Estimates, from a fitted model

# ML-estimated volume per atom [Å³]; ML-estimated thermal conductivity [W/m·K]; ML-estimated ΔH_f [eV/atom]
Rb₁₂Cu₃Ge₄Br₂₆ 33.5 0.365 -1.4
Ca4SnP4 24.2 1.97 -1.1
CsFeO₂ 18.61 3.13 -1.8
Ag₂Pd₁₇ 14.97 73 -0.04
BaGe(SiO₃)₃ 13.09 2.79 -3.0
K3TaAs2O9 (Pnma) 16.06 1.73 -2.2
K₈Ba₃Si₅O₁₇ 16.47 1.26 -2.8
HV₂O₁₀ 13.68 2.06 -1.3
LaCo₂.₄BRh₀.₆ 13.73 13.8 -0.39
Sc₃SrC 23.2 3.75 -0.35
Ca₂PbO₃.₃S₀.₇ 16.83 1.90 -2.4
CaPHO₃ 12.18 2.73 -2.5
Ge₆H₂NiO₄ (R3̄, #148) 15.98 3.73 -0.8
S₂Cl 26.8 2.13 -0.17
CeMg₂ (P6₃/mmc, #194) 28.0 11.1 -0.12
ZnCoPt2S6 17.67 4.65 -0.53
SrICl 32.1 0.84 -2.4
YbMnSb 23.7 2.50 -0.70
SnH₆C₄Se₂N₂ 14.18 2.01 -0.02
BeHgSe2 (Pna21) 21.8 1.21 -0.54
Sm₃MnAlO₇ 12.98 1.95 -3.5
Cd₀.₃Mg₀.₇Se 26.5 2.83 -1.2
EuPb₂F 25.2 8.6 -1.6
Nd₂S₁₁Te₄ 25.1 0.95 -0.70
MgH₄Br₂O₂ (Immm, #71) 14.36 1.65 -1.4
Lu₂Ga₃Fe (P6₃/mmc, #194) 18.24 5.4 -0.57
Fe7In6La 17.79 7.6 -0.11
La2Cl5 27.3 0.95 -2.6
La₄GeGaS₂ 27.0 6.2 -1.6
ScTi₃Sb₂ 19.72 10.6 -0.69
Ta₀.₁P₀.₉ 18.19 5.4 -0.27
Na₃EuGe₃H₂O₁₀ 12.93 2.48 -2.1